Estimates for ideal, clean interfaces

Crystal & Functional & Remark & Work of separation [J m-2] \\
\hline
I41/amd Mo2N(001)/Pnnm FeAs2(101) stack & surrogate r2SCAN+rVV10 & this method failed a lab check: work of separation & 2.7 \\
I4/mmm TaNi2(112)/Fm-3m KCl(100) stack & surrogate r2SCAN+rVV10 & this method failed a lab check: work of separation & 1.3 \\